Estimated by a model fitted to DFT

compound, system, theory, result
zinc blende SiC, complex of sulfur at the carbon position and germanium at the silicon position (S(C)–Ge(Si)), surrogate HSE06, binding energy (positive if they attract) (Fermi level at mid-gap) -0.09 eV
ferroelectric orthorhombic HfO2, complex of interstitial oxygen and copper at the hafnium position (O(i)–Cu(Hf)), ML-estimated HSE06, binding energy (positive if they attract) (Cu_Hf(-3) + O_i(-2) → Cu_Hf–O_i(-5)) -0.18 eV